Estimated by a model fitted to DFT

- gallium phosphate (01−12) (berlinite type) covered by calcium (111): surrogate r2SCAN+rVV10 (remark: this method failed a lab check: a work of adhesion's change between two substrates) work of separation W_sep 2.5 J/m^2
- tetragonal tantalum phosphide (101) deposited on body-centered cubic sodium (110): surrogate r2SCAN+rVV10 work of separation W_sep 1.8 J/m^2
- orthorhombic Pd3S (001) deposited on cubic rubidium hexachloroplumbate (111): surrogate r2SCAN+rVV10 (remark: this method failed a lab check: work of separation) work of separation W_sep 1.4 J/m^2
- cubic TiRu (100) deposited on orthorhombic Ag2GeS3 (010): surrogate r2SCAN+rVV10 (remark: this method failed a lab check: work of separation) work of separation W_sep 3.4 J/m^2
- hexagonal hafnium diboride (11-20) deposited on tetragonal Ba4As2O (001): surrogate r2SCAN+rVV10 (remark: this method failed a lab check: work of separation) work of separation W_sep 1.4 J/m^2
- P63/mcm Y5Si3(0001) on R-3c Ga2O3(0001): surrogate r2SCAN+rVV10 (remark: this method failed a lab check: work of separation) work of separation W_sep 3.1 J/m^2
- Pm-3m TmIn3(110) on P63/m Si3N4(10-10): surrogate r2SCAN+rVV10 (remark: this method failed a lab check: work of separation) work of separation W_sep 2.4 J/m^2
- cubic BaNbO3 (100) deposited on sulvanite-type copper vanadium selenide (100): surrogate r2SCAN+rVV10 (remark: this method failed a lab check: work of separation) work of separation W_sep 1.5 J/m^2
- Pm-3n Nb3Au(100) on P63/mmc Sr(0001): surrogate r2SCAN+rVV10 work of separation W_sep 2.2 J/m^2
- P-43m Cu3TaSe4(100) on F-43m InP(100): surrogate r2SCAN+rVV10 work of separation W_sep 1 J/m^2
- NaCl-type thorium monophosphide (100) deposited on marcasite-type nickel diantimonide (101): surrogate r2SCAN+rVV10 work of separation W_sep 1.4 J/m^2
- cubic ScPd3 (110) deposited on body-centered cubic tungsten (110): surrogate r2SCAN+rVV10 work of separation W_sep 4.4 J/m^2